Machine-learning estimates, not calculations

| Crystal | System | Theory | Result |
|---|---|---|---|
| germanium | B_Ge-Cu_Ge complex | surrogate HSE06 | binding energy evaluated at mid-gap -0.29 eV |
| crystalline InGaZnO4, with Ga and Zn ordered in rows | one N atom in place of a host O atom directly beside Se on the O sublattice | surrogate HSE06 | binding energy (positive if they attract) (between neutral defects) 0.08 eV |